Surrogate-model predictions

ZrTe₃(001) (P2₁/m) on Ti₃AlC(100) (Pm3̄m) was studied in ML-predicted r2SCAN+rVV10, where its interface separation energy equals 1.58 J m-2.

Within ML-predicted r2SCAN+rVV10, WC(101̄0) (P6̄m2) on KLaTe₂(101̄1) (R3̄m) (remark: this method failed a lab check: work of separation) is found to have an interface separation energy of 0.46 J m-2.

Within ML-predicted r2SCAN+rVV10, LiPd(0001) (P6̄m2) on TaIr₃(111) (Pm3̄m) is found to have an interface separation energy of 3.87 J m-2.

Within ML-predicted r2SCAN+rVV10, Fm-3m TaC(100) on Fd-3m TiW(100) [bcc (100)] is found to have an interface separation energy of 5.2 J m-2.

AcH₂(111) (Fm3̄m) on HfSi₂(001) (Cmcm) was studied in ML-predicted r2SCAN+rVV10, where its interface separation energy equals 1.58 J m-2.

Within ML-predicted r2SCAN+rVV10, Bi₄Se₃(0001) (R3̄m) on W(100) (Pm3̄n) is found to have an interface separation energy of 2.55 J m-2.

Fm-3m Rb2O(111) on Pm-3m BaSnO3(100) was studied in ML-predicted r2SCAN+rVV10, where its interface separation energy equals 1.24 J m-2.

Within ML-predicted r2SCAN+rVV10, LaCuOS(102) (P4/nmm) on Sr₂Nb₂O₇(010) (Cmc2₁) is found to have an interface separation energy of 0.91 J m-2.

ZrN(100) (Fm3̄m) on YPt₃(110) (Pm3̄m) was studied in ML-predicted r2SCAN+rVV10, where its interface separation energy equals 3.19 J m-2.

Within ML-predicted r2SCAN+rVV10, LuS(100) (Fm3̄m) on Na₂Te(111) (Fm3̄m) (remark: this method failed a lab check: work of separation) is found to have an interface separation energy of 0.28 J m-2.

Within ML-predicted r2SCAN+rVV10, La(100) (Fm3̄m) on MgTe(101̄0) (P6₃mc) (remark: this method failed a lab check: work of separation) is found to have an interface separation energy of 1.17 J m-2.

Within ML-predicted r2SCAN+rVV10, V₃Sb(110) (Pm3̄n) on Mg₂Sn(110) (Fm3̄m) (remark: this method failed a lab check: work of separation) is found to have an interface separation energy of 2.73 J m-2.

Within ML-predicted r2SCAN+rVV10, P63/mmc Be(10-10) on P21/m Ir4Si5(001) is found to have an interface separation energy of 3.41 J m-2.

YbIn(111) (Pm3̄m) on CoGa₃(001) (P4₂/mnm) was studied in ML-predicted r2SCAN+rVV10, where its interface separation energy equals 2.48 J m-2.

Within ML-predicted r2SCAN+rVV10, Co(101̄0) (P6₃/mmc) on SrMg₂Sb₂(0001) (P3̄m1) (remark: this method failed a lab check: work of separation) is found to have an interface separation energy of 1.95 J m-2.

Ti₂AlC(0001) (P6₃/mmc) on CuAlSe₂(101) (I4̄2d) was studied in ML-predicted r2SCAN+rVV10 (remark: this method failed a lab check: work of separation), where its interface separation energy equals 2.64 J m-2.